Estimated by a model fitted to DFT

compound & method & remark & work of separation [J/m²] \\
\hline
Fm-3m NdSe(100) on I-42d MgGeAs2(110) & estimated r2SCAN+rVV10 & this method failed a lab check: work of separation & 1.11 \\
Cu (111)/BaMg₂As₂ (10-11) interface & estimated r2SCAN+rVV10 & this method failed a lab check: work of separation & 1.19 \\
CuGaS₂ (101)/KO (110) interface & estimated r2SCAN+rVV10 & - & 0.71 \\
ZrS (001)/Ti₃AlC₂ (0001) interface & estimated r2SCAN+rVV10 & - & 3.01 \\
film of Ce (111) on Sr₂TiO₄ (001) & estimated r2SCAN+rVV10 & this method failed a lab check: a work of adhesion's change between two substrates & 1.69 \\
Sr₄P₂O (110)/Ca₅P₃O₁₂F (11-20) interface & estimated r2SCAN+rVV10 & - & 0.9 \\
BaPd (010)/TiRe (111) interface & estimated r2SCAN+rVV10 & - & 1.95 \\
ScGe (001)/Mg₂GeO₄ (111) interface & estimated r2SCAN+rVV10 & this method failed a lab check: work of separation & 2.25 \\
BaMoO₃ (100)/ZnAl₂O₄ (100) interface & estimated r2SCAN+rVV10 & this method failed a lab check: work of separation & 2.48 \\
Cu₂SnTe₃ (101)/Ag (111) interface & estimated r2SCAN+rVV10 & - & 1.09 \\
Rh(111) on LaInO3(010) (orthorhombic perovskite structure) & estimated r2SCAN+rVV10 & this method failed a lab check: a work of adhesion's change between two substrates & 2.17 \\
TlSbTe₂ (0001)/Pb₂OClF (111) interface & estimated r2SCAN+rVV10 & - & 0.29 \\